ML-r2SCAN with HSE06 band edges predicts that F incorporated on the O sublattice (F_O) in gallium oxide (space group C2/m) (remark: further charges may be stable) has a donor level (+/0) above Ev of 4.2 eV.
ML-DFT (r2SCAN) gives Ni4InSn3 (space group P63/mmc) a bulk modulus B of 124 GPa.
ML-r2SCAN, quasi-harmonic to first order predicts that MnCo3Ge2 (space group P-3m1) has a r²SCAN orientation-averaged coefficient of linear thermal expansion at 300 K of 12 10⁻⁶/K.
ML-DFT (r2SCAN) predicts that CsNi2P2 (space group I4/mmm) has a plasma energy ħω_p of 4.3 eV.
ML-DFT (r2SCAN) predicts that ThAgPO (space group P4/nmm) has a me* of 0.27 m_0.
ML-r2SCAN+U gives YbV5Cr8Cu7O40 (space group P4/mmm) a rigidity modulus of 81 GPa.
ML-DFT (r2SCAN) predicts that non-crystalline Ni0.59Hf0.23Ta0.11Nb0.07 (remark: a learned potential made the glass) has an energy of formation from the elements of -0.2 eV per atom.
ML-r2SCAN+U and HSE06 gives Mg2VZn2O5 (space group I4/m) a high-frequency dielectric constant of 3.9.
ML-r2SCAN+rVV10 gives GaBi3Te3Se3 (space group Cmc21) a predicted band-gap energy of 0.9 eV.
ML-DFT (r2SCAN) predicts that the (11-20) surface plane of BaSnGe3O9 (space group P-6c2) (from the bulk band edges) has an ionization potential of 8.3 eV.
ML-r2SCAN with HSE06's shift predicts that amorphous La65P35 oxynitride with 18% N (remark: a learned potential made the glass; this method failed a lab check) has a predicted Tauc band gap of 4.5 eV.
ML-DFT (r2SCAN) predicts that Ca2HfPt4Si3 (space group P-4m2) has a plasma energy ħω_p of 3.3 eV.
ML-HSE06+SOC gives In0.9375Al0.0625As0.9375Sb0.0625/Al0.0625Ga0.9375As0.3125Sb0.6875 on GaSb(001) (remark: this method failed a lab check) a conduction-band edge of the second layer above that of the first layer of 0.5 eV.
ML-DFT (r2SCAN) predicts that CoPt3S28 (space group I41md) has a rigidity modulus of 10 GPa.
ML-r2SCAN+rVV10 predicts that monolayer HfS2 contacted by Ca2N has a Wad (unrelaxed) of 2.1 J m⁻².
ML-DFT (r2SCAN) predicts that the (20-1) surface plane of Zn2GaSiAu2 (space group Pm) has a vacuum work function of 4.5 eV.
ML-hybrid DFT (HSE06) gives Ca2TiO(SeO3)2ClF (space group P21) a high-frequency dielectric constant of 3.3.
ML-DFT (r2SCAN) gives Sb3Al on amorphous ZrO2 with 7 O/nm² between them (remark: a learned potential made the glass) a W_sep (unrelaxed) of 3.2 J m⁻².
ML-DFT (r2SCAN) gives La7TiVGe7Rh7 (space group P-42m) a predicted band-gap energy of 0.0 eV.
ML-r2SCAN+U predicts that CoWO3(SeO4) (space group P21) (at 300 K) has a lattice contribution to thermal conductivity in the isotopically pure limit of 1.8 W m-1 K-1.
ML-DFT (r2SCAN) predicts that the (041) surface plane of Ta2Nb5Ru (space group Pbam) has a surface energy of 2.5 J m⁻².
ML-r2SCAN+rVV10 with HSE06 band edges gives Ni(111) on Li2O(110) (antifluorite structure) a Schottky barrier to the conduction band of 3.6 eV.
ML-r2SCAN+rVV10 with HSE06 band edges predicts that the cubic LaAlO3(110)/cubic BeS(111)A interface has a valence-band edge of the film above that of the substrate of -2.1 eV.
ML-DFT (r2SCAN) gives Ti0.39Zr0.39Si0.22O2 glass (remark: a learned potential made the glass) a static dielectric constant of 18.
ML-r2SCAN+rVV10 gives the (100) surface plane of PbBiS2F (space group P4/nmm) an ionization potential of 5.1 eV.
ML-r2SCAN+rVV10 gives K2HfCdIn4Se7S (space group R3) a mh* of 1.0 m_0.
ML-r2SCAN+rVV10 gives F-43m ZnTe(110) on P-4m2 InGaP2(100) [zincblende (110)] (remark: this method failed a lab check) a separation work of 1.1 J m⁻².
ML-r2SCAN+rVV10 gives BaMg8Zn7InSb2 (space group P4mm) an E_f of -0.2 eV per atom.
ML-hybrid DFT (HSE06) gives Rb2CrF5 (space group I-4) a high-frequency dielectric constant of 2.1.
ML-r2SCAN+U predicts that Cs24Cr7WO28 (space group P1) has a rigidity modulus of 12 GPa.
ML-DFT (r2SCAN) gives Y2Co2Cu6Ni (space group P-3m1) an electron-phonon resistivity at 300 K of 27 micro-ohm cm.
ML-r2SCAN+rVV10 predicts that aluminum strontium silicon oxynitride glass (Sr/(Al+Sr+Si) = 0.21, Si/(Al+Sr+Si) = 0.07, N/(N+O) = 0.47) (remark: a learned potential made the glass) has a tensile modulus of 139 GPa.